{"formula": "CaNb2O6", "sg": "Pbcn", "xc": "ML-r2SCAN, quasi-harmonic to first order", "mean linear thermal expansion coefficient at 300 K from r2SCAN [ppm/K]": 7.7}
{"formula": "Nb₂HN", "sg": "P6₃/mmc", "xc": "ML-r2SCAN, quasi-harmonic to first order", "mean linear thermal expansion coefficient at 300 K from r2SCAN [ppm/K]": 6.3}
{"formula": "RbZnP", "sg": "P-43m", "xc": "ML-r2SCAN, quasi-harmonic to first order", "mean linear thermal expansion coefficient at 300 K from r2SCAN [ppm/K]": 18.6}
{"formula": "Ra₃YFeO₆", "sg": "R-3c", "xc": "ML-r2SCAN", "average linear thermal expansion coefficient at 300 K [ppm/K]": 12.3}
{"formula": "Y₅PC₃", "sg": "R-3", "xc": "ML-r2SCAN", "average linear thermal expansion coefficient at 300 K [ppm/K]": 7.6}
{"formula": "Be₁₆V₁₅Pd₄RuPtRh₃", "sg": "P-3m1", "xc": "ML-r2SCAN, quasi-harmonic to first order", "mean linear thermal expansion coefficient at 300 K from r2SCAN [ppm/K]": 8.0}
{"formula": "Sc₄AsTeSe₂", "sg": "Fm-3m", "xc": "ML-r2SCAN", "average linear thermal expansion coefficient at 300 K [ppm/K]": 13.8}
{"formula": "SiNi7Te8Pd2", "sg": "P21/c", "xc": "ML-r2SCAN", "average linear thermal expansion coefficient at 300 K [ppm/K]": 13.4}
{"formula": "Zn₂Pd₃O₈", "sg": "C2/m", "xc": "ML-r2SCAN, quasi-harmonic to first order", "mean linear thermal expansion coefficient at 300 K from r2SCAN [ppm/K]": 6.2}
{"formula": "La3ZnAlGe5", "sg": "Immm", "xc": "ML-r2SCAN, quasi-harmonic to first order", "mean linear thermal expansion coefficient at 300 K from r2SCAN [ppm/K]": 14.5}
{"formula": "Nd₃PS₃", "sg": "R3c", "xc": "ML-r2SCAN, quasi-harmonic to first order", "mean linear thermal expansion coefficient at 300 K from r2SCAN [ppm/K]": 13.6}
{"formula": "Mg₅Hf₃N₂", "sg": "I4/mmm", "xc": "ML-r2SCAN, quasi-harmonic to first order", "mean linear thermal expansion coefficient at 300 K from r2SCAN [ppm/K]": 11.0}
{"formula": "PdS", "sg": "P63/mmc", "xc": "ML-r2SCAN", "average linear thermal expansion coefficient at 300 K [ppm/K]": 11.6}
{"formula": "YInGeO₅", "sg": "C2", "xc": "ML-r2SCAN", "average linear thermal expansion coefficient at 300 K [ppm/K]": 6.3}
{"formula": "dizinc titanate", "sg": "I-42d", "xc": "ML-r2SCAN, quasi-harmonic to first order", "mean linear thermal expansion coefficient at 300 K from r2SCAN [ppm/K]": 1.7}
{"formula": "KMgPO4", "sg": "P21", "xc": "ML-r2SCAN, quasi-harmonic to first order", "mean linear thermal expansion coefficient at 300 K from r2SCAN [ppm/K]": 15.0}
{"formula": "LiSi2C2", "sg": "P-1", "xc": "ML-r2SCAN", "average linear thermal expansion coefficient at 300 K [ppm/K]": 7.3}
{"formula": "Na2HfTeO6", "sg": "R-3", "xc": "ML-r2SCAN", "average linear thermal expansion coefficient at 300 K [ppm/K]": 9.7}
{"formula": "MgRh₂P", "sg": "Pnma", "xc": "ML-r2SCAN, quasi-harmonic to first order", "mean linear thermal expansion coefficient at 300 K from r2SCAN [ppm/K]": 11.5}
{"formula": "Nb₄In₂C₃", "sg": "P-3m1", "xc": "ML-r2SCAN, quasi-harmonic to first order", "mean linear thermal expansion coefficient at 300 K from r2SCAN [ppm/K]": 7.7}
{"formula": "Ga₃IO₄", "sg": "Pm", "xc": "ML-r2SCAN, quasi-harmonic to first order", "mean linear thermal expansion coefficient at 300 K from r2SCAN [ppm/K]": 8.9}
{"formula": "La3Ni2Os4", "sg": "I41/amd", "xc": "ML-r2SCAN, quasi-harmonic to first order", "mean linear thermal expansion coefficient at 300 K from r2SCAN [ppm/K]": 7.4}
{"formula": "Pt₃Sn", "sg": "P6₃/mmc", "xc": "ML-r2SCAN", "average linear thermal expansion coefficient at 300 K [ppm/K]": 11.2}
{"formula": "LuFeO₃", "sg": "Pm-3m", "xc": "ML-r2SCAN, quasi-harmonic to first order", "mean linear thermal expansion coefficient at 300 K from r2SCAN [ppm/K]": 11.6}
{"formula": "PtPdGe2", "sg": "Cmmm", "xc": "ML-r2SCAN, quasi-harmonic to first order", "mean linear thermal expansion coefficient at 300 K from r2SCAN [ppm/K]": 11.8}
{"formula": "AuPb", "sg": "P6₃/mmc", "xc": "ML-r2SCAN, quasi-harmonic to first order", "mean linear thermal expansion coefficient at 300 K from r2SCAN [ppm/K]": 18.0}
{"formula": "Sc3Ni4Ge2Si2", "sg": "Immm", "xc": "ML-r2SCAN, quasi-harmonic to first order", "mean linear thermal expansion coefficient at 300 K from r2SCAN [ppm/K]": 10.6}
{"formula": "Nb₄GaC₂", "sg": "R-3m", "xc": "ML-r2SCAN, quasi-harmonic to first order", "mean linear thermal expansion coefficient at 300 K from r2SCAN [ppm/K]": 6.1}
{"formula": "HfThNbCuHg₃", "sg": "R3", "xc": "ML-r2SCAN", "average linear thermal expansion coefficient at 300 K [ppm/K]": 11.5}
{"formula": "Be₂SnO₄", "sg": "P4₁22", "xc": "ML-r2SCAN", "average linear thermal expansion coefficient at 300 K [ppm/K]": 5.5}
{"formula": "Zn₄Ni₃Pd₄Pt₁₂Rh", "sg": "C2/m", "xc": "ML-r2SCAN, quasi-harmonic to first order", "mean linear thermal expansion coefficient at 300 K from r2SCAN [ppm/K]": 10.6}
{"formula": "Lu2Cr7N9", "sg": "R-3", "xc": "ML-r2SCAN, quasi-harmonic to first order", "mean linear thermal expansion coefficient at 300 K from r2SCAN [ppm/K]": 6.1}